BiPaTe4 [P2/m] by ML-HSE06 hybrid DFT -> predicted band gap 1.42 eV
CuGaSe4Zn2 [I-42m], silicon on the gallium site by ML-r2SCAN with HSE06 band edges (remark: further charges may be stable) -> transition level above valence band (+1/0) 1.78 eV
NiTe2/single-layer WSSe (S side down) junction by ML-r2SCAN+rVV10 -> unrelaxed work of separation 0.29 J/m²
BaO5Sn2 [Pbam], (120) surface by an ML model of the study of adsorption in HSE06 (starting from r2SCAN+rVV10's structures) -> adsorption energy of S by HSE06 0.41 eV
Ni2Pd3 [P4/nmm], (001) surface by ML-r2SCAN meta-GGA -> work function 4.87 eV
Na2CaPd2O6 [C2/m] by ML-r2SCAN meta-GGA -> formation energy -1.45 eV per atom
CaSiF6 [R-3] by ML-r2SCANh -> predicted band gap 7.71 eV
Ag2GaRb3S3Se [P21/c] by ML-r2SCAN meta-GGA -> electronic permittivity 4.16
amorphous silicon-antimony-sulfur (21 at.% Si, 34 at.% Sb and 45 at.% S) by ML-r2SCAN+rVV10 (remark: a learned potential made the glass) -> density 3.47 g/cm³
ZrSiSe/single-layer SnSe2 junction by ML-r2SCAN+rVV10 with HSE06 band edges (remark: this method failed a lab check) -> electron barrier 0.21 eV
Li4P3 [R-3m] by ML-r2SCAN meta-GGA -> bulk modulus 43.9 GPa
Ag15Cu9Ge4O36Ti8 [I-4m2] by ML-r2SCAN+U -> static dielectric constant 17.6
InP–Al0.875Ga0.125As0.375Sb0.625 heterointerface on a (001) Hg0.375Zn0.625Se substrate by ML-HSE06 + spin-orbit coupling (remark: this method failed a lab check) -> electron barrier from the first layer into the second 0.58 eV
BaBi2Mg3O [I4mm] by ML-r2SCAN+rVV10 -> electron effective mass 0.225 electron masses
Cs4IrSe4 [C2/m] by ML-r2SCAN and HSE06 -> static dielectric constant 8.2
Al2Au2La [I4/mmm] by ML-r2SCAN meta-GGA -> formation energy -0.83 eV per atom
Pb(111) in contact with Mg2SiO4(100) by ML-r2SCAN+rVV10 with HSE06 band edges -> electron barrier 3.43 eV
Ag4Ca6Cu5Si3Sr2 [Pmma] by ML-r2SCAN meta-GGA -> plasma frequency 2.90 eV
amorphous Sn64Zr24Ta12 oxide by ML-r2SCAN+rVV10 (remark: a learned potential made the glass) -> density 6.49 g/cm³
amorphous Ti88Ge9Si3 oxide by ML-r2SCAN+rVV10 (remark: a learned potential made the glass) -> Young's modulus 114 GPa
BaCa2F4HMnP [P4/nmm], (001) surface by ML-r2SCAN meta-GGA -> surface energy 0.53 J/m²
Gd6SeSO15 [P41] by ML-HSE06 hybrid DFT -> electronic permittivity 3.75
cobalt-tantalum-zirconium glass (81 at.% Co, 14 at.% Ta and 5 at.% Zr) by ML-r2SCAN meta-GGA (remark: a learned potential made the glass) -> formation energy 0.04 eV/atom
GaMn2Ni9 [P4/mmm] by ML-r2SCAN meta-GGA -> predicted band gap 0.00 eV